{"compound": "orthorhombic lead-tin yellow type I", "space_group": "Pmn2_1", "method": "ML-DFT (r2SCAN)", "net moment [μB per atom]": 0.00}
{"compound": "rhombohedral ZnScGaO4", "space_group": "R3m", "method": "ML-hybrid DFT (HSE06)", "net moment [μB per atom]": 0.00}
{"compound": "rhombohedral Na2ThCl6", "space_group": "R-3", "method": "ML-r²SCAN+rVV10", "net moment [μB per atom]": 0.00}
{"compound": "monoclinic CsRuIr2P3", "space_group": "P2_1/m", "method": "ML-DFT (r2SCAN)", "net moment [μB per atom]": 0.00}